Estimates for ideal, clean interfaces

estimated r²SCAN+rVV10 gives Al(111) on CeO$_2$(110) (remark: this method failed a lab check: a work of adhesion's change between two substrates) an ideal work of separation of 1.89 J m⁻². estimated r²SCAN+rVV10 predicts that the D0a TaNi$_3$(001)/AlB2-type ThNi$_2$(10$\bar{1}$1) interface has an ideal work of separation of 3.68 J m⁻². estimated r²SCAN+rVV10 gives Fm-3m LaH2(110) on I-43m Li3NbO4(110) (remark: this method failed a lab check: work of separation) an ideal work of separation of 1.12 J m⁻². estimated r²SCAN+rVV10 gives the bcc Nb(111)/rhombohedral TlBiS$_2$(0001) interface (remark: this method failed a lab check: work of separation) an ideal work of separation of 2.17 J m⁻². estimated r²SCAN+rVV10 predicts that the cubic SrTl(100)/cubic LiZn(100) interface has an ideal work of separation of 1.53 J m⁻². estimated r²SCAN+rVV10 predicts that the PdCoO2(01-15)/K2PtCl6(100) interface (remark: this method failed a lab check: work of separation) has an ideal work of separation of 0.81 J m⁻². estimated r²SCAN+rVV10 predicts that the cubic Ir(111)/orthorhombic LaRh(001) interface has an ideal work of separation of 3.57 J m⁻². estimated r²SCAN+rVV10 gives the bcc W(111)/cubic TiW(111) [bcc (111)] interface an ideal work of separation of 7.99 J m⁻². estimated r²SCAN+rVV10 predicts that the rhombohedral RbSmSe$_2$(10$\bar{1}$1)/cubic BaSnO$_3$(100) interface has an ideal work of separation of 0.84 J m⁻². estimated r²SCAN+rVV10 gives I4/mmm In(101) on Fddd RuAl2(001) (remark: this method failed a lab check: work of separation) an ideal work of separation of 1.89 J m⁻². estimated r²SCAN+rVV10 predicts that the CrB-type TaB(010)/cubic HfN(100) interface has an ideal work of separation of 6.06 J m⁻². estimated r²SCAN+rVV10 gives the hexagonal La(0001)/cubic Ba$_3$SnO(100) interface an ideal work of separation of 1.37 J m⁻². estimated r²SCAN+rVV10 gives the L12 VRh$_3$(110)/orthorhombic IrGe(001) interface an ideal work of separation of 3.9 J m⁻². estimated r²SCAN+rVV10 gives the hexagonal Pt$_2$B(0001)/orthorhombic GeSe(100) interface (remark: this method failed a lab check: work of separation) an ideal work of separation of 1.57 J m⁻². estimated r²SCAN+rVV10 gives the tetragonal TiAl$_3$(001)/orthorhombic BaZnOS(010) interface (remark: this method failed a lab check: work of separation) an ideal work of separation of 1.08 J m⁻². estimated r²SCAN+rVV10 predicts that P21/m Pt6Si5(001) on P3121 IrGe4(0001) has an ideal work of separation of 2.63 J m⁻². estimated r²SCAN+rVV10 predicts that Pm-3m ZrRu(100) on C2/c VS4(010) (remark: this method failed a lab check: work of separation) has an ideal work of separation of 4.38 J m⁻². estimated r²SCAN+rVV10 gives the fcc Al(111)/monoclinic CoGe(001) interface an ideal work of separation of 3.44 J m⁻². estimated r²SCAN+rVV10 predicts that the fluorite CaF$_2$(111)/trigonal CaMg$_2$As$_2$(10$\bar{1}$1) interface has an ideal work of separation of 0.47 J m⁻². estimated r²SCAN+rVV10 gives P63/mmc Tm(10-11) on Fm-3m VN(100) an ideal work of separation of 2.91 J m⁻². estimated r²SCAN+rVV10 predicts that the orthorhombic PdSi(011)/orthorhombic Ni$_2$Ge(100) interface has an ideal work of separation of 2.5 J m⁻². estimated r²SCAN+rVV10 predicts that the fcc Ac(111)/cubic Si(110) interface (remark: this method failed a lab check: work of separation) has an ideal work of separation of 2.73 J m⁻². estimated r²SCAN+rVV10 gives Nb(110) on ZnAl$_2$O$_4$(001) (remark: this method failed a lab check: a work of adhesion's change between two substrates) an ideal work of separation of 1.61 J m⁻². estimated r²SCAN+rVV10 predicts that the tetragonal HfSiS(001)/cubic BaNbO$_3$(100) interface has an ideal work of separation of 1.16 J m⁻².